formula	space group	method	remark	result
amorphous Co80Zr20 oxide	-	ML-r²SCAN with HSE06's shift	a learned potential made the glass; this method failed a lab check	estimated Tauc-plot optical bandgap 3.88 eV
LiCu3ZrSe4	P-43m	ML-DFT-r2SCAN	-	E_f -0.82 eV/atom